Machine-learning estimates, not calculations

{"formula": "I-42d ZnSiAs2(110) on P213 FeSi(110)", "xc": "ML-r2SCAN+rVV10", "work of separation [J/m²]": 2}
{"formula": "Pm-3m UO3(100) on I4mm BaSrTi2O6(110) [perovskite (100)]", "xc": "ML-r2SCAN+rVV10", "work of separation [J/m²]": 1.16}
{"formula": "Ni(001)/TiSi-terminated Ti5Si3(0001) interface", "xc": "ML-r2SCAN+rVV10", "remark": "this method has passed no lab check, and failed one on pairs that react", "work of separation [J/m²]": 4.44}
{"formula": "Ba2PbO4(110)/cubic GeTe(111)", "xc": "ML-r2SCAN+rVV10", "work of separation [J/m²]": 0.81}
{"formula": "VRh3(110)/Lu2O3(110)", "xc": "ML-r2SCAN+rVV10", "remark": "this method failed a lab check: work of separation", "work of separation [J/m²]": 2.64}
{"formula": "YbHg(110)/CaPtO3(110)", "xc": "ML-r2SCAN+rVV10", "remark": "this method failed a lab check: work of separation", "work of separation [J/m²]": 4.08}
{"formula": "Ce(001)/NiGe(210) interface", "xc": "ML-r2SCAN+rVV10", "remark": "this method has passed no lab check, and failed one on pairs that react", "work of separation [J/m²]": 3.04}
{"formula": "Hf(0001) on ZrSi(210) (FeB structure)", "xc": "ML-r2SCAN+rVV10", "remark": "this method has passed no lab check, and failed one on pairs that react", "work of separation [J/m²]": 3.7}
{"formula": "Ag(110)/ThIr5(10-10)", "xc": "ML-r2SCAN+rVV10", "work of separation [J/m²]": 2.57}
{"formula": "FeNi(101)/MnAs(10-11)", "xc": "ML-r2SCAN+rVV10", "work of separation [J/m²]": 2.74}
{"formula": "P63/mmc Ta2AlC(0001) on Fm-3m Li2S(111)", "xc": "ML-r2SCAN+rVV10", "remark": "this method failed a lab check: work of separation", "work of separation [J/m²]": 1.09}
{"formula": "SiC(111)B [F-43m]/MnPS3(001)", "xc": "ML-r2SCAN+rVV10", "work of separation [J/m²]": 0.77}
{"formula": "PrCd(100)/Mg(10-10)", "xc": "ML-r2SCAN+rVV10", "work of separation [J/m²]": 1.53}
{"formula": "TiC(100)/Pb(111)", "xc": "ML-r2SCAN+rVV10", "work of separation [J/m²]": 1.28}
{"formula": "Pb(111)/PdCoO2(01−12) interface", "xc": "ML-r2SCAN+rVV10", "remark": "this method has passed no lab check, and failed one on pairs that react", "work of separation [J/m²]": 1.24}
{"formula": "Ta2N(0001)/PbO(100)", "xc": "ML-r2SCAN+rVV10", "remark": "this method failed a lab check: work of separation", "work of separation [J/m²]": 1.09}